Learned estimates of DFT results for materials that may not exist

Within ML-r2SCAN+rVV10, BBiY (I4/mmm) is found to have an opaque-surface solar absorptance α_sol of 48.1 %.